Surrogate-model predictions for known or invented materials (not simulated directly):

Calculations on Ir1 La5 Sb2 (Pnma, #62) with ML-r2SCAN meta-GGA yield a bulk modulus of 52 GPa.

With ML-r2SCAN meta-GGA, we obtain for Hg1 In1 Te2 (R-3m, #166) a shear modulus of 18.8 GPa.

Calculations on MnRe/amorphous Al2O3 with ML-r2SCAN meta-GGA (remark: a learned potential made the glass; this method failed a lab check) yield an effective work function of 4.22 eV.

Calculations on Cs3 Ge1 (P1, #1) with ML-r2SCAN meta-GGA yield a bulk modulus of 8.0 GPa.

Calculations on Cd1 Cl24 In7 Li3 Rb1 Sc3 (P-1, #2) with ML-r2SCAN+rVV10 yield a mean electron mass of 5.1 m_e.

With ML-r2SCAN meta-GGA, we obtain for the interface between TiPdGe and Ga2AsSb (001) an interface energy of 0.74 J/m².

Calculations on the (100) surface of Zr3Pt4Sb4 (Pc) (from the bulk band edges) with ML-r2SCAN meta-GGA yield an ionization energy of 4.64 eV.

Calculations on ordered Ba0.5Sr0.5Pt2 (F-43m, #216) with ML-r2SCAN meta-GGA yield a plasma frequency of 4.02 eV.

Calculations on Ba24 Re1 Sn31 Te8 (R3m, #160) with ML-r2SCAN+rVV10 yield a bulk modulus of 33.0 GPa.

Calculations on monolayer SnSe2 on Ca2N with ML-r2SCAN+rVV10 yield a unrelaxed work of separation of 2.68 J/m².

With ML-r2SCAN meta-GGA, we obtain for the (201) surface of PdIr (P213) a work function of 5.17 eV.

With ML-r2SCAN+rVV10, we obtain for melt-quenched amorphous Al2O3-SiO2-Nb2O5 (32 mol% Al2O3 and 4.1 mol% Nb2O5, balance SiO2) (remark: a learned potential made the glass) a Young's modulus of 90 GPa.

With ML-r2SCAN meta-GGA, we obtain for the (11-20) surface of Be2TiO4 (R-3) a surface energy of 1.12 J/m2.

Calculations on the interface between RuB2 and GaN (000-1) with ML-r2SCAN with HSE06 band edges (remark: this method failed a lab check) yield an electron barrier of 0.28 eV.

With ML-r2SCAN+rVV10 with HSE06 band edges, we obtain for F-43m CdSe(100) on R-3c Cr2O3(01-12) a valence offset (film less substrate) of 1.29 eV.

With an ML model of a dielectric-dependent hybrid with spin–orbit coupling, we obtain for the junction between β-(In0.25Ga0.75)2O3 and β-AlIn0.5Ga0.5O3, coherently strained to (001)-oriented β-Al0.25In0.25Ga1.5O3 (remark: this method failed a lab check) a hole barrier from the first layer into the second of 0.12 eV.

With ML-r2SCAN+rVV10, we obtain for Ca6Sn2NBr (Fm-3m) a predicted band gap of 0.36 eV.

Calculations on As3 Cr12 Ni1 (Pmmm, #47) with ML-r2SCAN meta-GGA yield a predicted band gap of 0.00 eV.

Calculations on Ga1 S5 Sr2 Ti1 (C2/m, #12) with ML-r2SCAN meta-GGA (remark: without LO-TO splitting) yield a top optical phonon of 399 cm-1.

With ML-r2SCAN meta-GGA, we obtain for Be1 Cs1 S3 V1 (R3m, #160) a plasma frequency of 0.78 eV.

Calculations on Al4 In2 Sc1 Y1 (Amm2, #38) with ML-r2SCAN meta-GGA yield a shear modulus of 43.4 GPa.

With ML-r2SCAN meta-GGA, we obtain for a (100) slab of Ga1 La1 O6 W1 (Pna21, #33) an ionization energy of 6.79 eV.

Calculations on the interface between Gd and AlN (0001) with ML-r2SCAN meta-GGA yield an interface energy of 0.02 J/m².

Calculations on Lu6 Pt1 Si7 Sn2 (Ibca, #73) with ML-r2SCAN meta-GGA yield a shear modulus of 58 GPa.